Estimated by a model fitted to DFT

{"compound": "monoclinic HfO2", "space_group": "P21/c", "system": "Cr_i interstitial paired with a Cu_i interstitial", "method": "ML-predicted HSE06", "remark": "shallow levels aren't counted", "(+2/+1) level measured from the valence band maximum [eV]": 3.4}
{"compound": "alpha-quartz SiO2", "space_group": "P3221", "system": "1NN complex of a single Sn atom replacing Si with Ga substituting for Si", "method": "ML-HSE06", "remark": "shallow levels aren't counted", "transition level above valence band (0/-1) [eV]": 1.58}
{"compound": "diamond-cubic Ge", "space_group": "Fd-3m", "system": "nearest-neighbour pair of Re occupying one Ge site and Li at an interstitial site", "method": "estimated HSE06", "remark": "shallow levels aren't counted", "ε(+1/0) referenced to the valence band edge [eV]": 0.67}
{"compound": "baddeleyite (ZrO2)", "system": "extra O atom between lattice sites directly beside a single Al atom replacing Zr", "method": "surrogate HSE06", "remark": "shallow levels aren't counted", "E(+2/+1) − E_VBM [eV]": 0.58}
{"compound": "rock-salt MgO", "system": "Cu at an interstitial site and an extra C atom between lattice sites on neighbouring sites", "method": "ML-estimated HSE06", "remark": "shallow levels aren't counted", "E(+3/+2) − E_VBM [eV]": 2.09}
{"compound": "InGaZnO4", "space_group": "P2/m", "system": "Na on the Ga sublattice adjacent to F at a site normally held by O, an ordered alloy", "method": "ML-HSE06", "remark": "shallow levels aren't counted", "transition level above valence band (0/-1) [eV]": 0.71}
{"compound": "4H-SiC", "space_group": "P63mc", "system": "Sn_C-Co_i complex", "method": "ML-HSE06", "remark": "shallow levels aren't counted", "thermodynamic charge transition level (+3/+2) from the valence band [eV]": 0.17}
{"compound": "alpha-quartz GeO2", "space_group": "P3121", "system": "C_Ge substitutional defect directly beside La occupying one Ge site", "method": "ML-HSE06", "remark": "shallow levels aren't counted", "+3/+2 charge-state transition energy above the VBM [eV]": 0.04}
{"compound": "wurtzite GaN", "space_group": "P63mc", "system": "Nb_Ga-Cl_i complex", "method": "ML-estimated HSE06", "remark": "shallow levels aren't counted", "thermodynamic charge transition level (0/-1) from the valence band [eV]": 3.04}
{"compound": "sinoite (Si2N2O)", "system": "nearest-neighbour configuration of S occupying one O site and one Fe atom in an interstitial position", "method": "estimated HSE06", "remark": "shallow levels aren't counted", "ε(+1/0) − E_V [eV]": 3.2}
{"compound": "bulk hexagonal BN", "system": "Ga on N's site next to S on N's site", "method": "estimated HSE06", "remark": "shallow levels aren't counted", "0/-1 level relative to the VBM [eV]": 3.77}
{"compound": "rutile TiO2", "system": "Cr_i-H_i pair", "method": "ML-HSE06", "remark": "shallow levels aren't counted", "transition level above valence band (+1/0) [eV]": 3.25}
{"compound": "cubic InP", "space_group": "F-43m", "system": "interstitial N adjacent to Al occupying one In site", "method": "estimated HSE06", "remark": "shallow levels aren't counted", "+1/0 ionization level above the VBM [eV]": 0.55}
{"compound": "SiGe, ordered as zinc blende (the real alloy is random)", "system": "complex of Na at an interstitial site and the Au-on-Si substitution at nearest-neighbour separation", "method": "ML-estimated HSE06", "remark": "shallow levels aren't counted", "energy of the 0/-1 transition above the valence band top [eV]": 0.57}
{"compound": "α-BeO", "system": "1NN complex of the H_i defect with K at a site normally held by Be", "method": "ML-estimated HSE06", "remark": "shallow levels aren't counted", "0/-2 level relative to the VBM [eV]": 6.61}
{"compound": "sapphire (Al2O3)", "system": "nearest-neighbour pair of the O_i defect and a single F interstitial", "method": "estimated HSE06", "remark": "shallow levels aren't counted", "ε(+1/0) − E_V [eV]": 1.48}